Estimates, from a fitted model

Figure 3. Structure of Ta3Sb4, whose ML-estimated Vickers hardness is 4.07 GPa.

Slide 4: AlGe2HO6 at a glance
ML-estimated hardness H: 9 GPa

At room temperature, SrCdO2 has an ML-estimated Vickers hardness of 8.3 gigapascals.